Surrogate-model predictions

crystal  system  method  remark  result
ferroelectric orthorhombic HfO2  Sr–As defect pair (Sr_Hf–As_O)  ML-predicted DFT-HSE06  shallow levels aren't counted  (3+/+) level relative to the valence band maximum 2.13 eV
4H-SiC  complex of a vanadium substitutional on C and a Se substitutional on C  ML-predicted DFT-HSE06  shallow levels aren't counted  (2+/+) level's depth below the conduction band minimum 1.39 eV
theta-Al2O3  Mg–B defect pair (Mg_Al–B_Al)  surrogate DFT-HSE06  -  association energy (B_Al[0] + Mg_Al[−] ⇌ (B_Al–Mg_Al)[−], positive if bound) 0.16 eV
α-GaN  Be–Ta defect pair (Be_i–Ta_Ga)  ML-predicted DFT-HSE06  shallow levels aren't counted  (4+/2+) level relative to the valence band maximum 1.64 eV